Values estimated by a neural network.

ML-r2SCAN+U and HSE06 predicts that trigonal MgV₂F₁₂ (P31c) has a static dielectric constant ε_0 of 5.16.